A fitted model's guesses for real and hypothetical materials (not first-principles results).

ML-r²SCAN predicts that amorphous ZrO2 with a crystalline Al3Tc overlayer (remark: a learned potential made the glass; this method failed a lab check) has an effective work function (EWF) of 3.68 eV.

ML-r2SCAN+rVV10 predicts that amorphous Ge0.69Al0.31O0.85N0.67 (remark: a learned potential made the glass) has a Young's modulus E of 124 GPa.

ML-r²SCAN predicts that a neutral As-site vacancy in K2AsP2 in Fmmm (As-rich regime) has a defect formation enthalpy ΔH_f of 1.57 eV.

ML-r2SCAN+rVV10 gives TlCs4SbCl12 in I41/amd a m_h* of 3.3 m0.